These calculated values have been blurred a little, so none is exact

4H-SiC in P63mc, P_Si-C_i complex by approximate HSE06 -> +1/0 level, VBM-referenced 1.3 eV
polar orthorhombic HfO2, C on O's site next to Zr on Hf's site by approximate HSE06 -> transition level above valence band (+1/-2) 2.96 eV
wurtzite GaN, complex of Zn occupying one Ga site and the Ga monovacancy at nearest-neighbour separation by approximate HSE06 (remark: Zn_Ga–v_Ga(0) can rearrange into a lower defect; the host may rearrange around Zn_Ga–v_Ga(0); Zn_Ga–v_Ga can rearrange into a lower defect) -> E(0/-1) − E_VBM 1.75 eV
sapphire (Al2O3), V_Al vacancy next to an extra, interstitial H atom by approximate HSE06 -> thermodynamic -1/-2 level above the valence band 1.46 eV
zinc-blende GaP, Ga vacancy next to a missing P atom by approximate HSE06 -> energy of the 0/-2 transition above the valence band top 1.2 eV
hafnon, HfSiO4, F on O's site next to a vacancy of Si by approximate HSE06 (remark: the host may rearrange around F_O–v_Si(+2); a lower state of F_O–v_Si(+2) may be missing; F_O–v_Si(+1) can rearrange into a lower defect; the host may rearrange around F_O–v_Si(+1); F_O–v_Si can rearrange into a lower defect) -> transition level above valence band (+2/+1) 1.18 eV
wurtzite AlN, N vacancy beside a Ca_Al substitution by approximate HSE06 -> energy of the 0/-1 transition above the valence band top 5.14 eV